Formula, Space group, Case, Method, Remark, Result
trigonal Nb2Se3Te, P3m1, (01-13) surface plane, ML-r2SCAN+rVV10, -, E_surf 0.62 J/m2
amorphous SiO2/HfO2 gate stack with 75% Rb–25% Zr oxide dipole layer, -, -, ML-r²SCAN, a learned potential made the glass; this method failed a lab check; the HfO2 is largely crystalline, threshold voltage shift -1.631 V
tetragonal Cl5IRb2Tc, I4mm, -, ML-r2SCAN+rVV10, -, m_h* 2.01 m₀
tetragonal Nb2P3, P-4m2, (001) surface plane, ML-GGA-PBEsol, -, E_surf 1.10 J/m2